Properties predicted by machine learning for real and hypothetical materials:

We ran ML-HSE on a (102̄)-oriented surface of AsH₄NO₂ (#14) (from the bulk band edges) and found that its ionization energy is 5.7 eV.

We ran ML-r²SCAN+rVV10 on K2Sc2SnS6 (C2/m) (at 300 K) and found that its isotopically pure lattice thermal conductivity is 2.8 W/(m K).

When a (11̄0)-oriented surface of Ca₄CeMn₃O₁₂ (#1) is calculated with an ML model of the study of adsorption in HSE06 (starting from r²SCAN's structures), the adsorption energy of H by HSE06 is -2.3 eV.

We ran ML-r²SCAN on Ni₄Rh₄Zn (#162) and found that its plasma frequency is 4.8 eV.

We ran ML-r²SCAN+U, with HSE06's ε∞ on Li4Mn3Ni3Sb2O16 (P1) and found that its static dielectric constant is 11.

When CrPS4 (C2/m) is calculated with ML-r²SCAN+rVV10 and PBEsol+U, the static dielectric constant is 10.

When the β-Al₁.₂₅In₀.₂₅Ga₀.₅O₃/β-(InₓGa₁₋ₓ)₂O₃ (x = 0.125) heterojunction, (2̄01) orientation, at the in-plane lattice constant of β-In₀.₅Ga₁.₅O₃ is calculated with an ML model of a dielectric-dependent hybrid+SOC (remark: this method failed a lab check), the hole barrier from the first layer into the second is -0.2 eV.

When amorphous Sr-Sc-Ta-Si-O (cation ratio Sr:Sc:Ta:Si = 48:24:19:9) is calculated with an ML model of a learned potential, the density is 4.9 g/cm³.